- crystalline SiO on amorphous Al2O3 with 2 O/nm² between them: ML-DFT-r2SCAN (remark: a learned potential made the glass; this method failed a lab check) effective work function 4.0 eV
- GdICl2 [P2_1/c]: ML-HSE06+D3 estimated bandgap energy 4.0 eV